ML-r²SCAN predicts that SrGd2O4 (space group I4_1/a, #88) has a static relative permittivity of 18.4. ML-r²SCAN predicts that K2LiAlP2 (space group Ibam, #72) has a static relative permittivity of 9.8.